Machine-learning estimates for known or invented materials:

CrPt2Ta5 (P-4m2) by ML-r2SCAN meta-GGA => ρλ 18 ×10⁻¹⁶ Ω m²
Y3Cu2Ag9 (Immm) by ML-r2SCAN meta-GGA => ρλ 16 ×10⁻¹⁶ Ω m²
Fe2Ni9Pt (P4/mmm) by ML-r2SCAN meta-GGA => ρλ 9 ×10⁻¹⁶ Ω m²
MgTiPtCu (F-43m) by ML-r2SCAN meta-GGA => ρλ 12 ×10⁻¹⁶ Ω m²
Be4Fe10Cu3Si8Ni5 (P4/mmm) by ML-r2SCAN meta-GGA => ρλ 22 ×10⁻¹⁶ Ω m²
Mn2Ni2RuRh4 (Pm-3m) by ML-r2SCAN meta-GGA => ρλ 9 ×10⁻¹⁶ Ω m²
MgSc5Zn4 (C2/m) by ML-r2SCAN meta-GGA => ρλ 18 ×10⁻¹⁶ Ω m²
Bi3RuSr (Pmn21) by ML-r²SCAN+rVV10 => ρλ 29 ×10⁻¹⁶ Ω m²
AgGa2Rh6 (Immm) by ML-r2SCAN meta-GGA => ρλ 13 ×10⁻¹⁶ Ω m²
PdCu3Sb (P4/nmm) by ML-r2SCAN meta-GGA => ρλ 12 ×10⁻¹⁶ Ω m²
BaRuAuHg2 (P4/nmm) by ML-r²SCAN+rVV10 => ρλ 21 ×10⁻¹⁶ Ω m²
AuBeEu3Ga4 (Pc) by ML-r2SCAN meta-GGA => ρλ 28 ×10⁻¹⁶ Ω m²
Cu3LaPtSn3 (Cmmm) by ML-r2SCAN meta-GGA => ρλ 15 ×10⁻¹⁶ Ω m²
Mg3Mn2ZnGa6Au (P4/mmm) by ML-r2SCAN meta-GGA => ρλ 17 ×10⁻¹⁶ Ω m²
LiRh3Zn4 (I4/mmm) by ML-r2SCAN meta-GGA => ρλ 13 ×10⁻¹⁶ Ω m²
Bi3Fe2IrSi4 (P-4m2) by ML-r2SCAN meta-GGA => ρλ 27 ×10⁻¹⁶ Ω m²